Machine-learned estimates follow: all values approximate what the named method would give, and none is a calculation or measurement. Some random noise has been added.

Note that the ML-r2SCAN meta-GGA separation energy per unit area (after relaxation, impurity kept on the side that minimizes the energy) for Cu (111) on ZrN (110) with 6.8 atoms/nm² of boron trapped beneath the film (remark: not checked against measurements) is about 2.69 J m⁻².
With the ML-r2SCAN meta-GGA functional, the relaxed work of separation for the interface between Ag (111) and TiSi-terminated Ti$_{5}$Si$_{3}$ (10$\bar{1}$1) containing a sheet density of 1.4e15 silicon atoms per cm² (remark: not checked against measurements) works out to 1.3 J m⁻².
For W (110)/ThO$_{2}$ (111) with 1.0e15 chlorine atoms per square centimetre between film and substrate (remark: this method failed a lab check: a work of adhesion's change between two substrates), we find the ML-r2SCAN+rVV10 work of separation (relaxed separated slabs minus the joined interface, per unit area, with the impurity on its preferred side) to be 0.5 J m⁻².
The ML-r2SCAN+rVV10 data give the interfacial work of separation (both surfaces relaxed, impurity retained by the one that binds it more strongly) for the interface between Bi (0001) and OsB$_{2}$ (110) containing a sheet density of 1.2e15 boron atoms per cm² (remark: this method has passed no lab check, and failed one on pairs that react) as 1.02 J m⁻².
As for the Sn (100)/Mo-terminated SrMoO$_{3}$ (001) interface with 4.2 atoms/nm² of oxygen (remark: not checked against measurements), the film-substrate work of separation (including relaxation, with the impurity remaining on the surface where it is more stable) with ML-r2SCAN meta-GGA comes out at about 0.25 J m⁻².
ML-r2SCAN meta-GGA predicts the impurity-modified work of separation for a layer of CuPd (110) on a substrate of La$_{2}$SiO$_{5}$ ($\bar{1}$01) with 13.8 atoms/nm² of oxygen sandwiched between them (remark: not checked against measurements) to be 1.2 J m⁻².
Based on ML-r2SCAN+rVV10, the work of separation for the Au (001)/TaC (001) interface after the addition of an amount of titanium equivalent to 0.56 ML (remark: this method has passed no lab check, and failed one on pairs that react) is estimated at 2.86 J m⁻².
The interfacial work of separation (both surfaces relaxed, impurity retained by the one that binds it more strongly) for α-cristobalite-type SiO$_{2}$ (111) coated with CuPd (110), with nitrogen at a dose of 1.9e14 cm^-2 at the boundary (remark: this method failed a lab check: a work of adhesion's change between two substrates), according to ML-r2SCAN+rVV10, is 0.8 J m⁻².
